Estimates, from a fitted model

Columns: ML-estimated formation enthalpy [eV/atom]; ML-estimated Vickers hardness [GPa]; ML-estimated room-temperature thermal conductivity [W/mK]; ML-estimated bulk modulus [GPa]; ML-estimated linear coefficient of thermal expansion [10⁻⁶/K]
BH3N2: -0.50 2.30 5.6 17.0 26
FCl: -0.50 0.67 1.77 7.7 43
MgPt: -0.8 3.36 175 134 14
Fe0.99Mn0.01Pd3: -0.16 2.31 49.0 185 13
NaBeAl3Sb4: -0.25 3.14 3.07 44.4 13
K3IrO8: -1.0 2.19 1.91 33.9 29
zinc chromate: -1.7 5.6 3.52 77 10
Nb3.5Pt9.5: -0.61 4.73 24.3 261 9
N2Sn0.25Zn1.75: -0.08 7.8 8.8 152 9
CeBrO: -3.3 3.41 2.46 53 17
Ag3NaSb2 (#214): -0.12 1.39 11.5 41.0 28
Nb5C3 (#193): -0.65 12.7 25.8 253 7.0
Sr2Cd(SeO3)3: -1.8 2.81 1.20 47.4 17
BeSb2: -0.04 4.25 12.2 57 8
V3InO9: -2.2 4.74 2.95 32.5 7.0
Na3Au2Cl9: -1.1 0.73 0.95 16.2 36
ZnOS0.002P0.038: -1.8 4.91 14.7 138 5.2
As2F6: -2.2 0.87 1.29 9.1 36
ruthenium tetrabromide: -0.39 1.01 1.35 11.8 30
LaNi4S: -0.61 5.00 17.0 125 12
Zn0.6Cd0.4O: -1.6 4.10 11.8 127 4.6
DySe3: -1.3 1.94 10.7 51 14
TlSF5: -1.8 0.62 0.60 11.5 37
AgP5: -0.06 4.25 2.69 48.0 9